Output of a DFT surrogate for real and hypothetical materials (not calculations).

calcite-type MgCO3 (10−14) covered by Zn (0001)
functional: ML-r2SCAN+rVV10 with HSE06 band edges
electron injection barrier: 2.54 eV

zircon-type YPO4 (100) covered by Ir (001)
functional: ML-r2SCAN+rVV10 with HSE06 band edges
electron injection barrier: 4.26 eV

Pt3Sn(111) on YAlO3(010) (orthorhombic perovskite structure)
functional: ML-r2SCAN+rVV10 with HSE06 band edges
electron injection barrier: 4.48 eV

Ga(010) on LaAlO3(10−14) (rhombohedral perovskite structure)
functional: ML-r2SCAN+rVV10 with HSE06 band edges
electron injection barrier: 1.44 eV